Estimates for ideal, clean interfaces

ML-predicted r2SCAN+rVV10 run on film of hexagonal HfB₂(112̄0) on tetragonal NbPd₃(001) finished: work of separation = 4.72 J/m²
ML-predicted r2SCAN+rVV10 run on film of orthorhombic ZrPtGe(100) on NiAs-type RhTe(101̄0) finished: work of separation = 3.03 J/m²
ML-predicted r2SCAN+rVV10 run on film of MAX-phase Ti₂AlN(101̄0) on hexagonal Hf₂S(101̄0) finished: work of separation = 1.48 J/m²
ML-predicted r2SCAN+rVV10 run on film of hexagonal Ni₃N(0001) on cubic Si(110) (remark: this method failed a lab check: work of separation) finished: work of separation = 4.02 J/m²
ML-predicted r2SCAN+rVV10 run on film of monoclinic LaTaO₄(100) on perovskite NdRhO₃(100) finished: work of separation = 1.56 J/m²
ML-predicted r2SCAN+rVV10 run on CuAu(101) on LaScO3(001) (orthorhombic perovskite structure) (remark: this method failed a lab check: a work of adhesion's change between two substrates) finished: work of separation = 1.06 J/m²
ML-predicted r2SCAN+rVV10 run on film of fcc Al(110) on fergusonite GdNbO₄(110) (remark: this method failed a lab check: work of separation) finished: work of separation = 0.92 J/m²
ML-predicted r2SCAN+rVV10 run on film of cubic LuMg(110) on tetragonal YB₄(001) finished: work of separation = 4.41 J/m²
ML-predicted r2SCAN+rVV10 run on Ag(001)/OsB₂(110) interface (remark: this method has passed no lab check, and failed one on pairs that react) finished: work of separation = 2.46 J/m²
ML-predicted r2SCAN+rVV10 run on film of perovskite LaRhO₃(100) on cubic ZnS(110) finished: work of separation = 1.49 J/m²
ML-predicted r2SCAN+rVV10 run on film of rhombohedral TlBiS₂(101̄1) on rhombohedral RbHoS₂(101̄1) finished: work of separation = 0.89 J/m²
ML-predicted r2SCAN+rVV10 run on film of hexagonal WC(101̄0) on orthorhombic Sr₂In₂O₅(100) (remark: this method failed a lab check: work of separation) finished: work of separation = 2.19 J/m²